Machine-learning estimates for known or invented materials

[an ML model of the study of a defect (r²SCAN+rVV10, against HSE06's band edges)] LiCuTe (space group F-43m), Hᵢ defect (remark: further charges may be stable): ΔEf of the defect at midgap under optimal growth conditions for its formation = 1.48 eV
[an ML model of the study of a defect (r²SCAN, against HSE06's band edges, with one trapped carrier's self-interaction removed)] BaTa2O6 (space group P21), Lu on Ta's site (remark: further charges may be stable): ΔEf of the defect at midgap under optimal growth conditions for its formation = 1.05 eV
[an ML model of the study of a defect (r²SCAN+rVV10, against HSE06's band edges, with one trapped carrier's self-interaction removed)] MoSiO₅ (space group P2₁), Re_Mo defect (remark: further charges may be stable): ΔEf of the defect at midgap under optimal growth conditions for its formation = 0.32 eV
[ML-r²SCAN with HSE06 band edges] Li₂ZnSiSe₄ (space group Pmn2₁), V_Zn defect, in the growth regime where the defect forms most readily (remark: further charges may be stable): defect formation energy with EF halfway between the VBM and CBM = 0.73 eV